Estimates, from a fitted model

ML-estimated band gap [electron volts]
KPdSbSe3 is 1.24
Mo0.09W0.91O2 is 1.03
In3SiS3 is 1.62
NaYSe2 is 3.23
Pr4Ga2Se9 is 1.68
GaCuSe is 1.52
LiSb(PSe3)2 is 1.74
Rb2SiCl6 is 5.44
ZrBr4 (zirconium tetrabromide) is 3.69
GeCu7Se4.8S0.2I is 1.34
CuCl1.97I0.03 is 2.24
Mg3Te2S is 3.48
Sr2BSbN4 is 2.53
Na0.1Rb0.9Ta3Te2O12 is 3.95
MoB2(CoO2)6 is 2.37
Ho2TiS5 is 1.11